Pd2Si(0001)/Hf(0001) stack by ML-r2SCAN+rVV10 → contact potential 0.0 eV
TiRu(110)/Cu(111) stack, coincidence cell 3 by ML-r2SCAN+rVV10 → contact potential -0.3 eV
MnPd(110)/hexagonal La(0001) stack by ML-r2SCAN+rVV10 → contact potential 0.9 eV
tetragonal MoO2(101)/Sb(0001) stack, coincidence cell 2 by ML-r2SCAN+rVV10 → contact potential -0.7 eV
Li(100)/BaAg5(10-10) stack by ML-r2SCAN+rVV10 → contact potential -1.0 eV
Ra(110)/Sr(0001) stack by ML-r2SCAN+rVV10 → contact potential -0.4 eV
Nb2AlC(10-10)/Ti2AlC(0001) stack by ML-r2SCAN+rVV10 → contact potential -0.5 eV
C2/m CuAl(11-2) on I4/mcm Hf2Ge(112), fit 2 by ML-r2SCAN+rVV10 → contact potential 0.7 eV
Ti3B4(001)/RuAl(110) stack by ML-r2SCAN+rVV10 → contact potential -1.0 eV
P63/mmc WB2(0001) on Fm-3m Au(111) by ML-r2SCAN+rVV10 → contact potential -0.3 eV
Pm-3m SrTl(111) on Fm-3m VN(100) by ML-r2SCAN+rVV10 → contact potential -0.6 eV
Sb2Te(0001)/cubic Pr(110) stack, coincidence cell 2 by ML-r2SCAN+rVV10 → contact potential 1.4 eV
Pm-3m ScPt3(111) on P6222 NbSi2(10-10) by ML-r2SCAN+rVV10 → contact potential 1.1 eV
Pbcn Mo2C(010) on I4/mmm La2BiO2(101), fit 4 by ML-r2SCAN+rVV10 → contact potential 1.4 eV
Y3Ge4(001)/Nb3Si(110) stack by ML-r2SCAN+rVV10 → contact potential -0.3 eV
FeNi3(111)/Ti2GaC(0001) stack by ML-r2SCAN+rVV10 → contact potential 0.3 eV